crystal  symmetry  theory  estimated min. direct gap [eV]
FeAl2Rh3O9  P63/mmc  ML-r²SCAN+U  1.20